Provenance: each value below was estimated by a machine-learned model emulating the named method, and none was calculated or measured. Some random noise has been added.

The ML-predicted r²SCAN prediction for the work of adhesion (energy per area to part the interface into relaxed surfaces, leaving the impurity where the energy is lower) of the Rh(111)/TiSi(110) (FeB structure) stack with an amount of carbon equivalent to 1/4 ML between the layers (remark: not checked against measurements) is 3.54 J/m².
For TiAl(101) deposited over 3.5 atoms of silicon per square nanometre on HfO2(210) (polar orthorhombic hafnia structure) (remark: this method failed a lab check: a work of adhesion's change between two substrates), the interfacial work of separation (both surfaces relaxed, impurity retained by the one that binds it more strongly) expected from ML-predicted r²SCAN+rVV10 is about 1.3 J/m².
Density functional theory with ML-predicted r²SCAN+rVV10 puts the work of adhesion (energy per area to part the interface into relaxed surfaces, leaving the impurity where the energy is lower) for the W(110)/Y2SiO5(-111) (X2 oxyorthosilicate structure) junction incorporating aluminum impurities at 7.9e14 cm⁻² (remark: this method failed a lab check: a work of adhesion's change between two substrates) at 2.0 J/m².
With ML-predicted r²SCAN+rVV10, the relaxed separation energy per unit area for Ti(0001) in contact with Sr-terminated SrHfO3(010) (orthorhombic perovskite structure) across an interface containing 9.5e14 hydrogen atoms per square centimetre (remark: this method failed a lab check: a work of adhesion's change between two substrates) is 1.5 J/m².
ML-predicted r²SCAN+rVV10 | the Ta(110)-on-Ti-terminated Ti5Si3(0001) (Mn5Si3 structure) interface carrying nitrogen at a coverage of 0.67 ML (remark: this method has passed no lab check, and failed one on pairs that react) | relaxed work of separation (impurity left on the energetically preferred surface) | 3.30 J/m²
For Cu(111) on NiGe(210) (MnP structure) with carbon at an areal density of 2.0 nm^-2 between them (remark: not checked against measurements), ML-predicted r²SCAN gives the relaxed separation work as 2.37 J/m².
With the ML-predicted r²SCAN functional, the relaxed separation energy per unit area for the Sn(100)/LaOBr(001) (matlockite structure) interface after the addition of 1.3e15 atoms/cm² of boron (remark: not checked against measurements) works out to 0.16 J/m².
Within the ML-predicted r²SCAN approximation, the relaxed separation work (lower of the values for leaving the impurity on the film or on the substrate) for the TiN(001)/Ru-terminated RuSi(111) (caesium chloride structure) boundary decorated with 13.0 atoms/nm² of sulfur (remark: not checked against measurements) takes the value 0.6 J/m².
With exchange and correlation described by ML-predicted r²SCAN+rVV10, the relaxed adhesion energy (work per area to split the interface, minimized over which surface keeps the impurity) for the interface between Ag(001) and HfC(001) (rock salt structure) containing boron at 1/2 monolayer coverage (remark: this method has passed no lab check, and failed one on pairs that react) is 2.35 J/m².
Next is Sr(111) bonded to TaN-terminated Ta2N(-12-11) (ε-Fe2N structure) with 5.9e14 atoms/cm² of hydrogen in between (remark: this method has passed no lab check, and failed one on pairs that react), where ML-predicted r²SCAN+rVV10 puts the separation energy per unit area (after relaxation, impurity kept on the side that minimizes the energy) at 1.6 J/m².
Based on ML-predicted r²SCAN, the relaxed separation work for Ta(110) bonded to ZrO2(001) (tetragonal zirconia structure) with chlorine at 3.9 atoms per nm² in between (remark: not checked against measurements) is estimated at 0.3 J/m².
For Bi(0001) on Ta2Si(101) (CuAl2 structure) with 11.4 boron atoms per square nanometre between them (remark: this method has passed no lab check, and failed one on pairs that react), the relaxed work of separation at the ML-predicted r²SCAN+rVV10 level of theory is 0.62 J/m².
According to ML-predicted r²SCAN, the relaxed work of separation (impurity left on the energetically preferred surface) for a film of RuAl(110) on MoC(10-10) (tungsten carbide structure) with boron impurities at 1.2e15 cm⁻² at the interface (remark: not checked against measurements) equals about 3.1 J/m².
The relaxed film-substrate work of separation for an interface holding 8.2e14 atoms/cm² of chlorine between Pt(111) and ReO3(110) (rhenium trioxide structure) (remark: not checked against measurements), according to ML-predicted r²SCAN, is 0.04 J/m².
When the Pd(001)/Li3PO4(010) (lithiophosphate structure) junction incorporating 3.4 atoms of sulfur per square nanometre (remark: this method failed a lab check: a work of adhesion's change between two substrates) is treated with ML-predicted r²SCAN+rVV10, the relaxed adhesion energy (work per area to split the interface, minimized over which surface keeps the impurity) is about 0.4 J/m².
The value we adopt for the ML-predicted r²SCAN relaxed work of adhesion of Au(111) bonded to B-terminated TiB2(0001) (aluminium diboride structure) with sulfur at 10.8 atoms per nm² in between (remark: not checked against measurements) is 0.22 J/m².
When the TiN(001)/SiC(110) (zinc blende structure) interface with chlorine at a coverage of 1/4 ML (remark: not checked against measurements) is treated with ML-predicted r²SCAN, the work of adhesion (energy per area to part the interface into relaxed surfaces, leaving the impurity where the energy is lower) is 0.52 J/m².
For Rh(001) on PtCoO2(01-12) (delafossite structure) with a sheet density of 5.8e14 fluorine atoms per cm² trapped beneath the film (remark: this method has passed no lab check, and failed one on pairs that react), the ML-predicted r²SCAN+rVV10 interfacial work of separation is 1.66 J/m².
